Predictions of a model fitted to DFT for possibly hypothetical materials (not simulated directly).

Within ML-r²SCAN, strontium niobium germanide (SrNbGe₄) in P6/mmm, no. 191 is found to have a K0 of 77 GPa.